# ML estimates for materials that may not exist

We ran ML-r2SCAN+rVV10 on Pm-3m NbO(100) on Fm-3m SnTe(110) (remark: this method failed a lab check) and found that its work of interfacial separation is 2.04 J/m2. We ran ML-r2SCAN+rVV10 on CdZnTe2(100) [zincblende (110)] covered by Nb3Pt(100) (remark: this method failed a lab check) and found that its work of interfacial separation is 2.02 J/m2. We ran ML-r2SCAN+rVV10 on YMg(100) covered by HoRh(100) (remark: this method failed a lab check) and found that its work of interfacial separation is 3.84 J/m2. We ran ML-r2SCAN+rVV10 on InSb(110) covered by Pr(0001) (remark: this method failed a lab check) and found that its work of interfacial separation is 1.87 J/m2. When Ge(110) covered by BaZnF4(010) is calculated with ML-r2SCAN+rVV10 (remark: this method failed a lab check), the work of interfacial separation is 0.46 J/m2. We ran ML-r2SCAN+rVV10 on Co3O4(100) covered by Ti2GaC(0001) (remark: this method failed a lab check) and found that its work of interfacial separation is 5.96 J/m2. We ran ML-r2SCAN+rVV10 on Pnma SrY2O4(100) on P63/mmc MoTe2(0001) (remark: this method failed a lab check) and found that its work of interfacial separation is 0.35 J/m2. We ran ML-r2SCAN+rVV10 on SiGe(110) covered by PbF4(001) (remark: this method failed a lab check) and found that its work of interfacial separation is 3.86 J/m2.